{"formula": "Sc5Al25Co2Ag2Pd6", "sg": "R-3m", "xc": "ML-r2SCAN", "min. plasma freq. [eV]": 2.2}
{"formula": "ZrZnIr2", "sg": "P4/mmm", "xc": "ML-r2SCAN", "min. plasma freq. [eV]": 3.7}
{"formula": "In3TeC2", "sg": "P-3m1", "xc": "ML-r2SCAN", "min. plasma freq. [eV]": 1.0}
{"formula": "Mg2AgSnPd13Au", "sg": "Pmm2", "xc": "ML-r2SCAN", "min. plasma freq. [eV]": 3.5}
{"formula": "CaPt2InAs", "sg": "P4/nmm", "xc": "ML-r2SCAN", "min. plasma freq. [eV]": 4.4}
{"formula": "HfZrTa2Co4Ni4", "sg": "P4/mmm", "xc": "ML-r2SCAN", "min. plasma freq. [eV]": 2.2}
{"formula": "La12Y8Ru10C25", "sg": "P1", "xc": "ML-r2SCAN", "min. plasma freq. [eV]": 1.0}
{"formula": "LaAl", "sg": "Pbcm", "xc": "ML-r2SCAN", "min. plasma freq. [eV]": 1.4}
{"formula": "BaZn2Ga3", "sg": "P6/mmm", "xc": "ML-r2SCAN", "min. plasma freq. [eV]": 6.4}
{"formula": "Nb3Rh2Ga3", "sg": "Immm", "xc": "ML-r2SCAN", "min. plasma freq. [eV]": 3.0}
{"formula": "VRu14Ge", "sg": "P4/mmm", "xc": "ML-r2SCAN", "min. plasma freq. [eV]": 4.0}
{"formula": "NiTe (nickel monotelluride)", "sg": "I4_1md", "xc": "ML-r2SCAN", "min. plasma freq. [eV]": 3.2}
{"formula": "Zn5Ga5Ni6Pt6C2", "sg": "P-62m", "xc": "ML-r2SCAN", "min. plasma freq. [eV]": 3.0}
{"formula": "La2Cu3ZnSi4", "sg": "P2_1/m", "xc": "ML-r2SCAN", "min. plasma freq. [eV]": 2.7}
{"formula": "VInNiIr", "sg": "Imm2", "xc": "ML-r2SCAN", "min. plasma freq. [eV]": 2.2}
{"formula": "Ti2Ta3Sb3", "sg": "P-62m", "xc": "ML-r2SCAN", "min. plasma freq. [eV]": 2.0}